ML estimates for known or invented materials

Crystal; Symmetry; Method; Result
Li3Mg4Co; P4/mmm; ML-DFT (r2SCAN); magnetic energy difference ΔE = E_other − E_FM (lowest-energy other order) -3 meV per magnetic atom
Y4Al5Pt4; R3m; ML-DFT (r2SCAN); Im ε_inter at ħω = 0.5 eV 70
C6H16Br4Cu2As2; #14; ML-r2SCAN+rVV10; constant-volume specific heat capacity at 298 K 0.53 J g⁻¹ K⁻¹
Ac4Mo4O11; #55; ML-r2SCAN+U; m_e*[001] 1.4 m_0